Predictions of a model fitted to DFT for materials that may not exist.

compound & symmetry & functional & hyperbolic window width [eV] \\
\hline
La-Al-Ag compound La₅Al₄Ag & P4/mmm, no. 123 & ML-r2SCAN & 0.000 \\
Ba-Pd-Ga-Al compound BaPdGaAl & R3m, no. 160 & ML-r2SCAN & 0.000 \\